A fitted model's guesses for real and hypothetical materials

ML-DFT (r2SCAN) run on Ca5Y2O8 [I4/mmm] finished: hole mass = 1.71 m_e